Crystal & Space group & Case & Theory & Remark & Result \\
\hline
bilayer YPS4 & - & - & ML-r²SCAN+rVV10 & this method failed a lab check & work of separation 0.217 J m-2 \\
Ag$_2$MgGeTe$_2$SeO & P$\bar{1}$ & - & ML-r2SCAN & - & clamped-ion permittivity ε$_∞$ computed with the r2SCAN functional 8.1 \\
amorphous Ga–Sb–Te (6 at.% Ga, 17 at.% Sb and 77 at.% Te) & - & - & ML-r²SCAN+rVV10 & a learned potential made the glass & modulus of elasticity in tension 20.9 GPa \\
amorphous B39W30Mo18Ni13 & - & - & ML-r2SCAN & a learned potential made the glass & mass density 12.33 g/cm^3 \\
LiPb (10$\bar{1}$1) [R$\bar{3}$m] on a NbN (10$\bar{1}$1) [P$\bar{6}$m2] substrate & - & - & ML-r²SCAN+rVV10 & this method failed a lab check & work of separation 2.27 J m-2 \\
Cs2WO4 & Pnma & (111) surface & ML-r²SCAN+rVV10 & - & surface energy σ 0.34 J m-2 \\
In$_{0.4375}$Al$_{0.0625}$Ga$_{0.5}$As/In$_{0.25}$Al$_{0.25}$Ga$_{0.5}$P heterojunction on GaAs(110) & - & - & ML-HSE06 with spin–orbit coupling & this method failed a lab check & VBO (first layer relative to the second layer) 0.72 eV \\
SrBa$_5$I$_4$ & Fd$\bar{3}$m & - & ML-r²SCAN+rVV10 & - & free-carrier plasma frequency 1.99 eV \\